BiOCl (bismuthyl chloride) [R-3m, no. 166] | ML-DFT-r2SCAN | effective mass of holes: 1.99 m_e
CuThN2 [I-42d], at 300 K | ML-DFT-r2SCAN | isotopically pure lattice thermal conductivity: 4.8 W/(m K)
Co3Mo on amorphous Al2O3 with 4.5 O/nm² between them | ML-DFT-r2SCAN (remark: a learned potential made the glass) | unrelaxed Wad: 2.04 J m-2
melt-quenched amorphous HfAlON (34.7 at.% Hf, 2.2 at.% Al, 43.5 at.% O and 19.5 at.% N) | ML-r2SCAN+rVV10 (remark: a learned potential made the glass) | Young's modulus (Y): 164 GPa
ScPdSn [Pnma], Sn and Pd on each other's sites, charge: 0 | ML-DFT-r2SCAN | ΔE for site exchange of a nearby atom pair: 1.53 eV
Lu2ZnTe4 [P6_3mc, no. 186], neutral Te vacancy (V_Te), Te-rich | ML-r2SCAN+rVV10 | defect formation enthalpy ΔHf: 3.21 eV
Y2Pd2Ge [Fdd2, no. 43], neutral Y vacancy (V_Y), Y-rich | ML-DFT-r2SCAN | defect formation enthalpy ΔHf: 3.02 eV
Sr4SbAsO [I4mm, no. 107], Sr-site Fe (Fe_Sr) | ML-r2SCAN+rVV10 with HSE06 band edges (remark: further charges may be stable) | (+1/0) level relative to the valence band maximum: 0.33 eV
PdGa4O8 [C2/m, no. 12], Pd vacancy (V_Pd), in the growth that favours it most | ML-r2SCAN with HSE06 band edges (remark: further charges may be stable) | formation energy (EF = Eg/2): 6.09 eV
In [I4/mmm], dilute Sr solute | ML-DFT-r2SCAN | E_sol relative to the pure solute element: -1.43 eV
MgRu5Al6 [Immm, no. 71] | ML-DFT-r2SCAN | B0: 184 GPa
LiAgCdSnSe4 [I-4, no. 82] | ML-DD-r2SCANH with spin-orbit coupling | estimated band gap Eg: 1.78 eV
melt-quenched amorphous hafnium germanium titanium lanthanum oxide (Ge/(Hf+Ge+Ti+La) = 0.33, Ti/(Hf+Ge+Ti+La) = 0.07, La/(Hf+Ge+Ti+La) = 0.03) | ML-r2SCAN+rVV10 (remark: a learned potential made the glass) | material density: 7.21 g cm⁻³
YBi2B8Mo6Ir [R-3], B and Y on each other's sites, charge: 0 | ML-r2SCAN+rVV10 | ΔE for site exchange of a nearby atom pair: 6.48 eV
Ca2NiCO5 [Pnna, no. 52], at 300 K | ML-DFT-r2SCAN | isotopically pure lattice thermal conductivity: 2.62 W/(m K)
Cu2CdSiSe2S2 [C2], Mg on Cu's site | ML-DFT-HSE06 (remark: further charges may be stable) | (+1/0) level relative to the valence band maximum: 1.85 eV
Ba2H3I [P-3m1, no. 164] | ML-DFT-r2SCAN | electronic dielectric permittivity εel (r2SCAN meta-GGA): 4.11
In2AsP(110) covered by TiAl3 | ML-DFT-r2SCAN | interface energy per unit area: 0.95 J m-2
K16Na16SnO3(TeO3)15 [P3, no. 143] | ML-DFT-HSE06 | estimated band gap Eg: 4.18 eV
Ga2Sn2O5 [P21/c] | ML-DFT-r2SCAN | shear elastic modulus: 29.9 GPa
BaGe3O4 [P-62c] | ML-DFT-HSE06 | estimated band gap Eg: 3.17 eV
a-Mo-B-Si (27 at.% B and 7 at.% Si, balance Mo) | ML-DFT-r2SCAN (remark: a learned potential made the glass; the modulus is about 15% above a fully relaxed glass's) | Young's modulus (Y): 238 GPa
melt-quenched amorphous silicon aluminum titanium oxide (Al/(Si+Al+Ti) = 0.4, Ti/(Si+Al+Ti) = 0.06) | ML-DFT-r2SCAN (remark: a learned potential made the glass) | estimated E_gap (incl. tail states): 3.27 eV
AgAl5Se5S3 [P-43m, no. 215], H at an interstitial site (H_i) | an ML model of the study of a defect (r2SCAN, against HSE06's band edges) (remark: further charges may be stable) | formation energy of the defect with the Fermi level at mid-gap, under growth conditions that favour it: 1.61 eV
B10O9N4 [P-6, no. 174] | ML-DFT-r2SCAN | effective mass of holes: 2.97 m_e
ReN2 (rhenium dinitride) [C2/m, no. 12] | ML-DFT-r2SCAN | average linear thermal expansivity at T = 300 K: 3.5 ppm/°C
Sr3Ga2O6 [P-1] | ML-PBE0 | formation energy per atom: -2.50 eV/atom
Ca3(PO4)2 (tricalcium orthophosphate) [Cmce, no. 64] | ML-DFT-r2SCAN | B0: 102 GPa
La4Mn3VS8 [P2_1/m, no. 11] | ML-DFT-HSE06 | optical permittivity ε_opt: 7.61
Mg4GaAg10Ge [P6/m, no. 175] | ML-DFT-r2SCAN | formation energy per atom: -0.09 eV/atom
Rb2NbF6 [P-3m1] | ML-DFT-r2SCAN (remark: without LO-TO splitting) | highest phonon wavenumber at q = 0 (without LO–TO splitting): 581 cm-1
Sc2W3Ge (10-10) surface [P6_3/mmc, no. 194] | ML-RPBE | RPBE-calculated nitrogen adsorption energy ΔE_N*: -2.32 eV